| Crystal | Theory | Remark | Work of separation [J/m²] |
|---|---|---|---|
| Bi<sub>2</sub>MoO<sub>6</sub>(100) covered by RuO<sub>2</sub>(110) | ML-r2SCAN+rVV10 | this method failed a lab check | 1.25 |